## Nb₄Tl₈Mo₃O₂₃ (P3c1, #158)
ML-hybrid DFT (HSE06) results
estimated band-gap energy: 3.00 eV

## FeSbSe₂Cl (P2₁/m, #11)
ML-HSE06+D3 results
static dielectric constant ε_0: 22.7